A (100)-oriented surface of AlZn3Ga9Cu3Au16 (I4/mmm) was studied in ML-r2SCAN, where its work function equals 4.64 eV. C12H14I2N2Zn (C2/c) was studied in ML-r²SCAN+rVV10, where its energy of formation equals -0.11 eV/atom. Within ML-r2SCAN, LaInSnGe (Pmmm) is found to have an estimated band gap of 0.00 eV. Within ML-r2SCAN, NaPtAsSeS (P21) is found to have a mean electron mass of 0.54 m_e. LaY2In3O10 (P212121) was studied in ML-HSE06, where its electronic permittivity equals 4.14. In0.5Ga0.5As0.9375P0.0625/ZnSe0.375Te0.625 on InP(001) was studied in ML-HSE06 + SOC (remark: this method failed a lab check), where its hole barrier from the first layer into the second equals 0.21 eV. EuPO3 (P21/c) was studied in ML-r²SCAN+rVV10, where its estimated band gap equals 0.99 eV. Li3VZn4In4S18 (P-4) was studied in ML-r2SCAN, where its energy of formation equals -0.77 eV/atom. Sr5TaBiN2O6 (Pbca) was studied in ML-r2SCAN, where its hole mass equals 1.59 m_e. Within ML-r²SCAN with hybrid band edges, amorphous Hf0.6Ta0.4O1.34P0.57 on Si (remark: a learned potential made the glass; this method failed a lab check) is found to have an electron barrier of 0.69 eV. Within ML-r2SCAN, RbSr2AsI2 (Cm) is found to have a hole mass of 4.4 m_e. the Fe3Si/AlGaN2(10-10) interface was studied in ML-r²SCAN with HSE06 band edges (remark: this method failed a lab check), where its electron barrier equals 1.80 eV. Within ML-HSE06, Al incorporated on the Zn sublattice in ordered ZnSe0.875S0.125 (F-43m) (remark: further charges may be stable) is found to have a transition level above valence band (+1/0) of 2.45 eV. Within ML-r2SCAN, Sr6Ca7H26 (C2/m) is found to have a mean electron mass of 1.01 m_e. CuInMo3O8 (P63mc) was studied in ML-HSE06, where its estimated band gap equals 1.98 eV. Within ML-r2SCAN, a (20-1)-oriented surface of Cd3Te2Se (P21) is found to have an ionization energy of 5.71 eV. Within ML-r²SCAN+rVV10, monolayer MoTe2 on graphite is found to have a unrelaxed work of separation of 0.33 J/m². Within ML-r²SCAN+rVV10, amorphous Ti86W10Zr4 oxide (remark: a learned potential made the glass) is found to have a Young's modulus of 109 GPa. Within ML-HSE06, the (001) surface of ScOF (Fddd) (from the bulk band edges) is found to have an ionization energy of 9.22 eV. YScCr2O6 (P-1) was studied in ML-r²SCAN+U and HSE06, where its electronic permittivity equals 4.59. Within ML-r2SCAN, V4InGaN2 (P-6m2) is found to have an energy of formation of -0.77 eV/atom. One gallium and one tin atom with their lattice sites swapped in Ga4SnS8 (C2/m) (charge: 0) was studied in ML-r2SCAN, where its energy to exchange two nearby atoms equals 0.67 eV. IrTc/a-ZrO2 was studied in ML-r2SCAN (remark: a learned potential made the glass; this method failed a lab check), where its effective work function equals 4.51 eV. Within ML-r²SCAN+rVV10 with HSE06 band edges, 1L PdSe2 supported on Ag(100) (remark: this method failed a lab check) is found to have an electron barrier of 0.68 eV.